These calculated values have been blurred a little, so none is exact

With approximate DFT-HSE06, we obtain for the Ca-Lu pair (CaHf–LuHf) in m-HfO₂ a pair binding energy for n-type limit, EF = Ec (positive = bound) of -0.39 eV.